A fitted model's guesses (not calculations)

[ML-r2SCAN] Li5NbO5 (C2/c): frequency of the strongest IR mode = 511 cm^-1
[ML-r2SCAN+U] monoclinic FePtInO5 (Cc): vibrational free energy F_vib at T = 1000 K = -206 meV atom⁻¹
[ML-r2SCAN+rVV10] Ho(C2O4)F·4H2O (C2/c): transverse wave speed cT = 2.44 km/s
[ML-r2SCAN+rVV10] MgCd2Se3 (Imm2), at 300 K: phonon frequency below which 90% of the heat is carried = 72.8 cm^-1
[ML-r2SCAN+rVV10] monoclinic Y3In5S12 (P21/m): E(VB) − E(VB−1) = 0.009 eV
[ML-r2SCAN] rhombohedral AlH3F6 (R3m): hole effective mass along c = 12.9 m₀
[ML-r2SCAN] tetragonal Sr2LaBe2Zn6Pt3 (P-42m): second-order elastic constant C11 = 114 GPa
[ML-r2SCAN] orthorhombic CuLiNp2S4 (Imm2): gap to the next-higher conduction band in the same spin channel = 0.20 eV